crystal & space group & functional & predicted direct band gap [eV] \\
\hline
rhombohedral FrRbI$_{2}$ & No. 166 & ML-HSE06 & 4.74 \\
Li2UI2Cl4 & I4/mmm & ML-HSE06 & 3.00 \\
orthorhombic K$_{4}$Zn$_{2}$PbSn & No. 38 & ML-r2SCAN & 0.65 \\
orthorhombic FeSc$_{4}$CoO$_{8}$ & No. 65 & ML-r2SCAN+U & 1.85 \\
trigonal Li$_{2}$Sc(SbH$_{4}$)S$_{2}$ & No. 143 & ML-r2SCAN0 & 3.61 \\
triclinic CaSnP$_{2}$Se$_{8}$ & No. 2 & ML-HSE06 & 1.28 \\
tetragonal CdCaS$_{2}$ & No. 115 & ML-HSEsol & 3.26 \\
Ti2IAu2Cl & Pmn2_1, No. 31 & ML-HSE06 & 0.69 \\
GaSi3C3N & Pmm2 & ML-r2SCAN & 2.28 \\
tetragonal Cs$_{2}$K$_{2}$ZnPtC$_{4}$ & No. 92 & ML-HSE06 & 2.02 \\
Sr2ZnSc(BO3)3 & P-1 & ML-HSE06 & 6.29 \\
monoclinic Rb$_{5}$P$_{3}$N$_{2}$Cl$_{30}$ & No. 15 & ML-r2SCAN+rVV10 & 2.50 \\
trigonal BaSr$_{16}$Si$_{7}$O$_{31}$ & No. 143 & ML-HSE06 & 5.53 \\
orthorhombic Cu$_{3}$Cr$_{8}$GeS$_{16}$ & No. 44 & ML-HSE06 & 0.95 \\
monoclinic MnP$_{4}$O$_{12}$ & No. 15 & ML-r2SCAN+U & 1.64 \\
monoclinic SrGa$_{2}$GeIO$_{9}$ & No. 7 & ML-HSE06 & 1.75 \\
monoclinic IrSbSi$_{22}$O$_{48}$ & No. 12 & ML-r2SCAN & 1.97 \\
monoclinic C$_{3}$H$_{5}$LiO$_{2}$ (lithium propionate) & No. 8 & ML-r2SCAN+rVV10 & 5.54 \\
PbNiTeO6 & R-3m & ML-r2SCAN & 0.39 \\
Mg2Zn3SeS4 & Cmc21 & ML-HSE06 & 3.63 \\
orthorhombic Fe$_{2}$CrF$_{5}$ & No. 63 & ML-r2SCAN+rVV10 & 0.92 \\
triclinic AgY$_{2}$F$_{12}$ & No. 2 & ML-HSE06 & 2.37 \\
triclinic P$_{11}$H$_{9}$CaN$_{7}$O$_{4}$ & No. 2 & ML-r2SCAN+rVV10 & 2.12 \\
tetragonal In$_{2}$PdBr$_{4}$ & No. 139 & ML-HSE06 & 1.68 \\